NiRhMnSn (F-43m) by ML-r2SCAN meta-GGA → net moment 1.189 μB per atom
Li3BiS3 (R3m) by ML-r²SCAN and r²SCAN+rVV10 → birefringence 0.234
SrLa2Si2 (P21/m) by ML-r2SCAN meta-GGA → interband ε2 (0.75 eV) 19.1
RhGeTe (Pbca) by ML-r²SCAN shifted to the HSE06 gap → efficiency of an ideal solar cell 0.5 μm thick by direct absorption 16.9 %
Ba2Au4HFe3 (P-4m2) by ML-r2SCAN meta-GGA → highest plasma frequency 3.02 eV
Mg3La5 (Cmmm) by ML-r2SCAN meta-GGA → resistivity times mean free path 21.7 ×10⁻¹⁶ Ω m²
Li3Mg2SbO6 (P3112) by ML-r²SCAN shifted to the HSE06 gap → refractive index at long wavelengths 1.75
LiAl5Se8 (P-42m) by ML-r²SCAN+rVV10 → electron mass (in the ab plane) 0.36 m_e
TlBiF4 (Cmmm) by ML-r2SCAN meta-GGA → birefringence 0.074
Cs2S (caesium sulfide) (Fm-3m), at 300 K by ML-r²SCAN+rVV10 → lattice thermal conductivity in 100 nm grains 1.19 W/(m K)
Ba2La6Cd17Cu51 (P-6m2) by ML-r2SCAN meta-GGA → rms Fermi velocity 4.48 ×10⁵ m/s
Zn2Bi (Fmmm) by ML-r²SCAN+rVV10 → absorption of a small sphere in water (400 to 700 nm) 7.76 μm²/μm³
Hf2Cu5 (R-3m) by ML-r2SCAN meta-GGA (remark: probably metallic, and in good metals electrons carry most of the heat) → minimum lattice thermal conductivity 0.826 W/(m K)
Mn2Te3 (Pbcn) by ML-r²SCAN+rVV10 → size of the spin polarisation at Fermi level 96.7 %
barium tetragermanate-type BaSi4O9 (P321), fluorine dopant on an oxygen site, in the growth that favours it most by ML-r²SCAN with HSE06 band edges (remark: further charges may be stable) → formation energy with Fermi level at valence band top (charge +1) -2.76 eV
ZnCuF4 (I4/mcm), (112) surface by ML-r2SCAN meta-GGA → estimated gap at face 1.57 eV
SrRuF6 (C2) by ML-r2SCAN meta-GGA → estimated gap slope with log volume 0.11 eV
amorphous Ti66Zn34 oxide by ML-r²SCAN+rVV10 (remark: a learned potential made the glass) → mean coordination of the cations 5.26
CaHfS3 (Pnma), interstitial H by ML-r²SCAN, against HSE06's band edges → defect's deepest level, from the nearer band edge 0.304 eV
ordered Bi4Al0.5Ga2.5 (R-3m) by ML-r2SCAN meta-GGA → resistivity times mean free path 23.7 ×10⁻¹⁶ Ω m²
YAl3 (Pm-3m) by ML-r2SCAN meta-GGA → absorption of a small sphere in water (700 to 1350 nm) 5.08 μm²/μm³
SrMg9Al3 (Imm2) by ML-r2SCAN meta-GGA → bulk over shear modulus 1.47
Hf3Sc3AgAl2 (P-62m) by ML-r2SCAN meta-GGA → elastic constant (C13) 67 GPa
La4NiSn12PtRh2 (R3m) by ML-r2SCAN meta-GGA → interband ε2 (0.5 eV) 65
SrMgFe2Al2 (P-3m1) by ML-r2SCAN meta-GGA → Debye temperature 384 K
Be4Al8IrRh (P4/mmm) by ML-r2SCAN meta-GGA → width of hyperbolic range 0.000 eV
ordered RhSeBr0.5Cl0.5 (P-3m1) by ML-HSE06 hybrid DFT → estimated band gap with spin-orbit coupling 1.71 eV
ScCo3Sn3Rh (I4/mmm) by ML-r2SCAN meta-GGA → mean interband ε2 from 800 to 2500 nm 27.7
K2NiMn2S4 (Fmmm) by ML-r²SCAN+rVV10 → volume 22.0 Å³ per atom
In0.25Ga0.75As0.75Sb0.25/Hg0.25Mg0.75S0.3125Se0.6875 interface, (001) orientation, at the in-plane lattice constant of GaSb by ML-HSE06+SOC → estimated second layer's gap 2.04 eV
Sc2AlSi (P2_1/m) by ML-r2SCAN meta-GGA → mean interband ε2 from 800 to 2500 nm 22.0
Zr6GaAu (Pm-3) by ML-r2SCAN meta-GGA → wavelength (dip in reflectance) 467 nm